Estimated by a model fitted to DFT

Q: What does ML-predicted r2SCAN give for As interstitial migration in LaAlO3 (R-3c, no. 167) (rhombohedral, q=+5)?
A: The migration barrier is 2.59 eV.